Estimated by a model fitted to DFT

Within ML-HSE06, P occupying one Hf site and one Ti atom in place of a host Hf atom on neighbouring sites in monoclinic HfO2 (space group P21/c) is found to have a complex binding energy for total charge 0 of 0.52 eV.